Estimates from a network trained on simulations for real and hypothetical materials (not simulated directly):

Crystal; Functional; Remark; Unrelaxed work of separation [J/m²]
crystalline Ti3AlN4 on top of a-HfSiO4, with 7 O/nm² at the interface; ML-r2SCAN; a learned potential made the glass; 3.47
Ru3Ti on amorphous ZrO2 with 7 O/nm² between them; ML-r2SCAN; a learned potential made the glass; 3.38
MoSb on top of a-ZrO2; ML-r2SCAN; a learned potential made the glass; 0.37
Pt3Bi on top of a-HfO2; ML-r2SCAN; a learned potential made the glass; 0.58
Zr3In on top of a-SiO2; ML-r2SCAN; a learned potential made the glass; 1.49
crystalline Mo3NbN4 on amorphous HfO2; ML-r2SCAN; a learned potential made the glass; 2.17
IrNb on top of a-Al2O3, with 2 O/nm² at the interface; ML-r2SCAN; a learned potential made the glass; 2.90
crystalline Cd3MoC4 on top of a-HfO2; ML-r2SCAN; a learned potential made the glass; 1.30